Estimates for ideal, clean interfaces

I41md TaAs(103) on Fm-3m LaSb(100) by estimated r2SCAN+rVV10 -> separation work 0.99 J/m²
Cmcm HfSi2 (010)/I4/mmm MoSi2 (001) by estimated r2SCAN+rVV10 -> separation work 3.48 J/m²
Pm-3n Mo3Ga (111)/R-3m Tl2O (0001) by estimated r2SCAN+rVV10 (remark: this method failed a lab check: work of separation) -> separation work 1.56 J/m²
P6_3/mmc Ta2AlC (0001)/Pnma Ru2Si (010) by estimated r2SCAN+rVV10 -> separation work 5.89 J/m²